Estimates for ideal, clean interfaces

[ML-predicted r2SCAN+rVV10] Fm-3m VN(100) on P42/mnm SnO2(100) (remark: this method failed a lab check: work of separation): W_sep = 1.51 J/m^2
[ML-predicted r2SCAN+rVV10] orthorhombic RuB₂ (001) on a trigonal GaPO₄ (0001) substrate (remark: this method failed a lab check: work of separation): W_sep = 2.29 J/m^2
[ML-predicted r2SCAN+rVV10] hexagonal Zr₅Al₃C (101̄0) on a cubic TiPtGe (100) substrate (remark: this method failed a lab check: work of separation): W_sep = 3.04 J/m^2
[ML-predicted r2SCAN+rVV10] hexagonal Er (101̄0) on a cubic SrF₂ (111) substrate (remark: this method failed a lab check: work of separation): W_sep = 0.8 J/m^2